Estimated by a model fitted to DFT

[estimated HSE06] wurtzite GaN, vacancy of Ga next to interstitial Na: fixed-charge binding energy (q = -2) = 3.18 eV
[ML-estimated HSE06] monoclinic HfO2, La on the Hf sublattice and F at a site normally held by O side by side: binding energy (positive if they attract) (F_O(+1) + La_Hf(0) → F_O–La_Hf(+1)) = 0.33 eV
[ML-HSE06] orthorhombic Si2N2O, indium substituting for silicon beside beryllium on the silicon site: energy released by the reaction Be_Si(-1) + In_Si(-1) → Be_Si–In_Si(-2) = -0.08 eV
[ML-estimated HSE06] ZrSiO4 [I41/amd], F on O's site next to Se on O's site: binding energy of the neutral pair = 0.46 eV
[surrogate HSE06] bixbyite In2O3, Si on the In sublattice directly beside a single Ni interstitial: complex binding energy, Si_In(+1) + Ni_i(+2) → Si_In–Ni_i(+3) = -0.03 eV
[ML-HSE06] bixbyite Y2O3, Ta at an Y site next to an extra, interstitial Cl atom (remark: shallow levels aren't counted): +2/+1 thermodynamic level below the CBM = 3.65 eV
[estimated HSE06] HfSiO4 [I41/amd], complex of Cu at an interstitial site and an extra Cl atom between lattice sites at nearest-neighbour separation (remark: shallow levels aren't counted): ε(+1/0) − E_V = 3.43 eV
[estimated r2SCAN] SiC [F-43m], In in interstitial configuration with charge +1, 3C: hopping barrier for long-range diffusion = 2.31 eV
[ML-estimated HSE06] diamond, nearest-neighbor pair of interstitial Cr and As substituting for C (remark: shallow levels aren't counted): location of ε(+1/0) above the valence band edge = 3.26 eV
[ML-estimated HSE06] bulk hexagonal BN, substitutional Cl on the N site next to N at an interstitial site: complex binding energy, Cl_N(+2) + N_i(-1) → Cl_N–N_i(+1) = 4.36 eV
[surrogate HSE06] theta-Al2O3, In_Al-Mg_Al pair (remark: shallow levels aren't counted): transition level above valence band (0/-1) = 0.7 eV
[ML-predicted HSE06] zinc-blende GaP [F-43m], substitutional Hf on the Ga site in the first coordination shell of a single P vacancy: binding energy (positive if they attract) (Hf_Ga(+1) + v_P(-1) → Hf_Ga–v_P(0)) = 0.99 eV